The following values are all machine-learning estimates of the named functional's results, rather than calculations or measurements. Some random noise has been added.

Within surrogate HSE06, the attachment energy (one extra neutral interstitial joining a neutral cluster, positive if bound) for a single Si2V defect in Ge after capturing the Au_i defect comes to 5.3 eV.
In surrogate HSE06, the binding energy (cost of moving the two defects far apart, all species neutral) associated with C on the Ge sublattice and one Br atom in place of a host Si atom on neighbouring sites in SiGe, ordered as zinc blende (the real alloy is random) is 1.4 eV.
The surrogate r2SCAN interfacial work of separation (both surfaces relaxed, impurity retained by the one that binds it more strongly) for the Bi(0001)/Ta2Si(101) (CuAl2 structure) stack with 1.29 ML of Cl between the layers (remark: not checked against measurements) is 0.03 J/m2.
Using surrogate HSE06, we find that the defect binding energy (pair and separate parts all uncharged, positive means bound) for a pair of adjacent defects in bixbyite Sc2O3 comprising La at a site normally held by Sc and a vacant O site is 0.2 eV.
For substitutional As on the Si site at an interface site in the LaTe/SiGe(001) stack (remark: an idealized interface), the bulk-to-interface segregation energy expected from surrogate r2SCAN is -0.9 eV.
The relaxed work of separation (cost per unit area of detaching the film, with the impurity on the more favourable face) for the Ta(110)/corundum-type Al2O3(11-20) interface with O at a coverage of 0.90 ML (remark: this method failed a lab check: a work of adhesion's change between two substrates), according to surrogate r2SCAN+rVV10, is 2.10 J/m².
Applied to silicon containing the Cu_i defect attached to a vacancy decorated with three Se on adjacent substitutional sites, surrogate HSE06 gives the interstitial binding energy (relative to the existing neutral cluster and a distant neutral interstitial, positive if bound) as about 2.3 eV.
What does surrogate r2SCAN give for the work of adhesion (energy per area to part the interface into relaxed surfaces, leaving the impurity where the energy is lower) of Be(0001)/YB2(10-11) (aluminium diboride structure) with 6.3e14 C atoms per square centimetre between film and substrate (remark: not checked against measurements)? about 2.3 J/m2.
Using surrogate HSE06, we find that the incremental binding energy (separate cluster and interstitial minus the combined complex, all neutral) for the S2V cluster in germanium with interstitial Ta attached is about 2.28 eV.
Next is Ge (Fd-3m) containing vanadium substituting for Ge and one La atom in place of a host Ge atom as nearest neighbours, where surrogate HSE06 puts the pair dissociation energy (energy needed to split the neutral pair into isolated neutral defects) at 2.7 eV.
Our surrogate r2SCAN estimate of the segregation energy per atom (most stable interface position minus a position inside the semiconductor) for an interstitial Ag atom located at the SiGe(001)/CaSi boundary (remark: an idealized interface) is -1.54 eV.
We report the surrogate HSE06 pair binding strength (energy by which the neutral pair lies below its separate neutral constituents) for the first-neighbour pair formed by Al occupying one Si site and one B atom in an interstitial position in SiGe (F-43m) as 1.5 eV.
We consider the N_As substitutional defect as a nearest neighbour of one Co atom in an interstitial position in zinc-blende BAs (remark: all defects neutral), for which the surrogate HSE06 defect-pair binding energy is 2.08 eV.
For the segregation energy per atom (most stable interface position minus a position inside the semiconductor) for Ag at an interstitial site at the SiGe(110) face beneath a layer of PtSi (MnP type) (remark: an idealized interface), the surrogate r2SCAN value is -2.15 eV.
Property: segregation energy; system: the RhSi/Si(110) interface with an interstitial O atom (remark: an idealized interface); surrogate r2SCAN value: -0.41 eV.
The surrogate HSE06 result for the binding energy (drop in energy from two distant neutral defects to one neutral pair) of the nearest-neighbour configuration of the H_O substitutional defect and Cr occupying one Ge site in GeO2 (P3121) is about 0.3 eV.
